Estimates from a network trained on simulations (not simulated directly).

Ba2CaBi2 (space group Cmc21), La on Ba's site, in the growth that favours it most | ML-r2SCAN+rVV10 with HSE06 band edges (remark: further charges may be stable) | formation energy (E_F = E_g/2): 0.35 eV
La3LiGeS7 (space group P6_3, No. 173), V_Ge, growth conditions giving the lowest defect formation energy | ML-r2SCAN with HSE06 band edges (remark: further charges may be stable) | formation energy (E_F = E_g/2): 1.92 eV
SiInS (space group Pnna, No. 52), V_Si, growth conditions giving the lowest defect formation energy | ML-r2SCAN+rVV10 with HSE06 band edges (remark: further charges may be stable) | formation energy (E_F = E_g/2): 2.02 eV
yttrium copper oxide (YCuO2) (space group R-3m, No. 166), Zr_Y | an ML model of the study of a defect (r2SCAN, against HSE06's band edges, with one trapped carrier's self-interaction removed) (remark: further charges may be stable) | defect formation energy (DFE) with E_F at the center of the band gap, under defect-favoring growth conditions: 1.57 eV
tungsten(IV) selenide (space group P6_3/mmc, No. 194), H_i, growth conditions giving the lowest defect formation energy | ML-r2SCAN+rVV10 with HSE06 band edges (remark: further charges may be stable) | formation energy (E_F = E_g/2): 1.71 eV
Sr3As2 (space group Cmcm), interstitial Sr, in the growth that favours it most | ML-r2SCAN with HSE06 band edges (remark: further charges may be stable) | formation energy (E_F = E_g/2): 0.85 eV
Zr3GeO8 (space group I-42m, No. 121), Ti_Ge, growth conditions giving the lowest defect formation energy | ML-r2SCAN with HSE06 band edges (remark: further charges may be stable) | formation energy (E_F = E_g/2): 0.24 eV
Ca3Ag4ZnAs4S12 (space group R3), interstitial N | an ML model of the study of a defect (r2SCAN+rVV10, against HSE06's band edges, with one trapped carrier's self-interaction removed) (remark: further charges may be stable) | defect formation energy (DFE) with E_F at the center of the band gap, under defect-favoring growth conditions: 2.79 eV
Bi14O20(SO4) (space group Cm, No. 8), Zr_Bi | an ML model of the study of a defect (r2SCAN, against HSE06's band edges) (remark: further charges may be stable) | defect formation energy (DFE) with E_F at the center of the band gap, under defect-favoring growth conditions: 0.55 eV
Mg2ZnSeS2 (space group Cmc2_1, No. 36), Al_Zn, growth conditions giving the lowest defect formation energy | ML-r2SCAN with HSE06 band edges (remark: further charges may be stable) | formation energy (E_F = E_g/2): -0.53 eV
Cd4TeSe3 (space group R3m, No. 160), Sc_Te, growth conditions giving the lowest defect formation energy | ML-r2SCAN+rVV10 with HSE06 band edges (remark: further charges may be stable) | formation energy (E_F = E_g/2): 1.82 eV
sodium zinc phosphide (NaZnP) (space group P4/nmm, No. 129), Au_Zn, growth conditions giving the lowest defect formation energy | ML-r2SCAN with HSE06 band edges (remark: further charges may be stable) | formation energy (E_F = E_g/2): 0.79 eV